Surrogate-model predictions for materials that may not exist (not simulated directly)

TiGa2Sn2 (Pnnm) by ML-r2SCAN meta-GGA => bare plasma frequency ωpl 3.97 eV
Mo5Ir3 (P4/ncc) by ML-r2SCAN meta-GGA => rigidity modulus 147 GPa
amorphous Ga67Zr33 oxide by ML-r2SCAN with HSE06's shift (remark: a learned potential made the glass; this method failed a lab check) => estimated optical band gap (Tauc) 4.53 eV
GaAs–AlAs0.125Sb0.875 heterointerface, strained to GaSb (001) by ML-HSE06+SOC (remark: this method failed a lab check) => valence-band edge of GaAs above that of AlAs0.125Sb0.875 0.24 eV
InAs0.5625P0.4375–In0.4375Al0.5625As0.9375Sb0.0625 heterointerface, strained to Al0.0625Ga0.9375Sb (001) by ML-HSE06+SOC (remark: this method failed a lab check) => valence-band edge of InAs0.5625P0.4375 above that of In0.4375Al0.5625As0.9375Sb0.0625 -0.06 eV
amorphous In12Sb70S18 by ML-r2SCAN with HSE06's shift (remark: a learned potential made the glass; this method failed a lab check) => estimated optical band gap (Tauc) 0.27 eV
Sr2In3N2 (Pmmn), (001)-oriented surface by ML-r2SCAN meta-GGA => surface formation energy 0.59 J/m^2
TiMo3N4 (Amm2), (001)-oriented surface by ML-r2SCAN meta-GGA => surface formation energy 2.32 J/m^2
Zn2ZrO4 (Imma), point defect O_{i} by ML-r2SCAN with HSE06 band edges (remark: further charges may be stable) => trap level Et − Ev (1+/0) 0.86 eV
C-terminated Ti3AlC(001)/Mo(110) interface by ML-r2SCAN+rVV10 (remark: this method failed a lab check) => W_sep 4.38 J/m^2
Sc2ZnB2 (Cmmm) by ML-r2SCAN meta-GGA => bare plasma frequency ωpl 4.48 eV
BaNi2P8 (I4/mmm) by ML-r2SCAN meta-GGA => rigidity modulus 43.6 GPa